Compound	Space group	System	Functional	Result
ZnFeO(PO₄)	Pnma	300 K	ML-r²SCAN+U	lattice contribution to thermal conductivity in the isotopically pure limit 2.52 W m-1 K-1
BaSe3S4	Pn-3	at 300 K	ML-r²SCAN+rVV10	lattice contribution to thermal conductivity in the isotopically pure limit 0.67 W m-1 K-1
indium arsenate	C2/m	-	ML-DFT (r2SCAN)	r2SCAN-BTE orientationally averaged lattice thermal conductivity at 300 K in the isotopically pure limit 6.8 W m-1 K-1
CuGe₂P₃	Cc	300 K	ML-DFT (r2SCAN)	lattice contribution to thermal conductivity in the isotopically pure limit 34 W m-1 K-1
Tb₃GaO₆	Cmc2₁	300 K	ML-DFT (r2SCAN)	lattice contribution to thermal conductivity in the isotopically pure limit 5.9 W m-1 K-1
LiAs2HS3O3	Pmn21	-	ML-DFT (r2SCAN)	r2SCAN-BTE orientationally averaged lattice thermal conductivity at 300 K in the isotopically pure limit 1.31 W m-1 K-1
yttrium oxychloride	Pmmn	300 K	ML-r²SCAN+rVV10	lattice contribution to thermal conductivity in the isotopically pure limit 6.5 W m-1 K-1
ordered Cd₀.₂Zn₀.₈Te	I-4m2	temperature: 300	ML-r²SCAN+rVV10	r2SCAN-BTE orientationally averaged lattice thermal conductivity at 300 K in the isotopically pure limit 6.9 W m-1 K-1